Estimated by a model fitted to DFT

{"formula": "rhombohedral CuAlO2(01-12) on a tetragonal PrOCl(001) substrate", "xc": "ML-predicted r2SCAN+rVV10", "ideal work of separation (W_sep) [J/m^2]": 0.4}
{"formula": "cubic NiAl(110) on a cubic Mo3Si(110) substrate", "xc": "ML-predicted r2SCAN+rVV10", "ideal work of separation (W_sep) [J/m^2]": 4.3}
{"formula": "orthorhombic AgCuS(010) on a half-Heusler VFeSb(110) substrate", "xc": "ML-predicted r2SCAN+rVV10", "ideal work of separation (W_sep) [J/m^2]": 2}
{"formula": "D0a TaNi3(100) on a cubic PtSn2(111) substrate", "xc": "ML-predicted r2SCAN+rVV10", "ideal work of separation (W_sep) [J/m^2]": 2.6}
{"formula": "tetragonal BaTiO3(110) on an orthorhombic Ag2SO4(001) substrate", "xc": "ML-predicted r2SCAN+rVV10", "ideal work of separation (W_sep) [J/m^2]": 1}
{"formula": "I-42d CuGaSe2(101) on P-3m1 ThCu2P2(0001)", "xc": "ML-predicted r2SCAN+rVV10", "ideal work of separation (W_sep) [J/m^2]": 0.7}
{"formula": "CsCl-type NdCd(100) on a half-Heusler DyNiSb(100) substrate", "xc": "ML-predicted r2SCAN+rVV10", "remark": "this method failed a lab check: work of separation", "ideal work of separation (W_sep) [J/m^2]": 2.5}
{"formula": "fcc Cu(111) on a B2 YAg(100) substrate", "xc": "ML-predicted r2SCAN+rVV10", "ideal work of separation (W_sep) [J/m^2]": 3}
{"formula": "hexagonal Ta4AlC3(0001) on a hexagonal WS2(0001) substrate", "xc": "ML-predicted r2SCAN+rVV10", "remark": "this method failed a lab check: work of separation", "ideal work of separation (W_sep) [J/m^2]": 1.9}
{"formula": "OsB2(110)–RuAl(110) interface", "xc": "ML-predicted r2SCAN+rVV10", "remark": "this method has passed no lab check, and failed one on pairs that react", "separation work [J/m^2]": 4.3}
{"formula": "hexagonal Ho(10-10) on a rhombohedral NaLuS2(10-14) substrate", "xc": "ML-predicted r2SCAN+rVV10", "remark": "this method failed a lab check: work of separation", "ideal work of separation (W_sep) [J/m^2]": 1.1}
{"formula": "Cmcm YSi(111) on Pnma Cr3C2(100)", "xc": "ML-predicted r2SCAN+rVV10", "ideal work of separation (W_sep) [J/m^2]": 3.2}